Estimates, from a fitted model

# ML-estimated highest zone-center phonon frequency [cm-1]; ML-estimated thermal conductivity [W/(m K)]
Na3Sr2Cr5O14 780, 2.46
Ba₃NdCoReTeO₁₂ 820, 1.46
GaP₀.₇₁Sb₀.₂₉ 362, 14.6
SnP₂ 392, 15.0
Na₂CoC₂ 1611, 5.2
Te0.86Se0.14 166, 1.31
MnTe₂Cl 228, 1.35
Ca₀.₈₅Dy₀.₁₅C₂ 2034, 10.8